According to ML-r2SCAN+U and HSE06, VMn5O12 in C2/m has an ε(0) of 17.4.